Rough figures, taken from calculations and perturbed at random

Compound, Case, Method, Remark, (0/2-) level's depth below the conduction band minimum [eV]
monoclinic hafnium(IV) oxide, Ca-Si pair (Ca_Hf–Si_Hf), approximate HSE06, the host may rearrange around Ca_Hf–Si_Hf(0), 3.62